# Properties predicted by machine learning for materials that may not exist (not simulated directly)

Crystal & Method & Remark & Electron Schottky barrier [eV] \\
\hline
tetragonal PbClF(001) with an α-Pa(110) overlayer & ML-r2SCAN+rVV10 with HSE06 band edges & this method failed a lab check & 0.5 \\
tetragonal BaHfN2(001) with a hcp Lu(0001) overlayer & ML-r2SCAN+rVV10 with HSE06 band edges & this method failed a lab check & 0.1 \\
zircon-type HfSiO4(100) with a cubic VN(100) overlayer & ML-r2SCAN+rVV10 with HSE06 band edges & this method failed a lab check & 2.4 \\
monoclinic As2Te3(100) with a bcc Nb(110) overlayer & ML-r2SCAN+rVV10 with HSE06 band edges & this method failed a lab check & 0.3 \\
P-3m1 Sc2C(0001) on Fdd2 Sr3P4(110) & ML-r2SCAN+rVV10 with HSE06 band edges & this method failed a lab check & 0.3 \\
cubic BaSnO3(100) with a body-centered tetragonal In(101) overlayer & ML-r2SCAN+rVV10 with HSE06 band edges & this method failed a lab check & -0.4 \\
cubic NaCl(100) with a ZrSi2-type HfGe2(010) overlayer & ML-r2SCAN+rVV10 with HSE06 band edges & this method failed a lab check & 1.3 \\
TiO2(101) [I41/amd] with a C49 ZrSi2(010) overlayer & ML-r2SCAN+rVV10 with HSE06 band edges & this method failed a lab check & 0.1 \\
cubic CuI(110) with an orthorhombic NiGe(001) overlayer & ML-r2SCAN+rVV10 with HSE06 band edges & this method failed a lab check & 1.8 \\
rhombohedral MgPdF6(0001) with a cubic LaPb3(110) overlayer & ML-r2SCAN+rVV10 with HSE06 band edges & this method failed a lab check & 0.6 \\
orthorhombic BaPdS2(110) with an AlB2-type YSi2(10-11) overlayer & ML-r2SCAN+rVV10 with HSE06 band edges & this method failed a lab check & 0.1 \\
tetragonal AgInS2(110) with a tetragonal Pd4Se(100) overlayer & ML-r2SCAN+rVV10 with HSE06 band edges & this method failed a lab check & 0.3 \\